compound & symmetry & system & method & result \\
\hline
rhombohedral Zn15SiSe6S10 & R3m & - & ML-DD-RSH-CAM with spin-orbit coupling & estimated bandgap 2.1 eV \\
triclinic Cr2Ba3Se6 & P1 & (10-2) slab & ML-r2SCAN meta-GGA & ionization energy 4.0 eV \\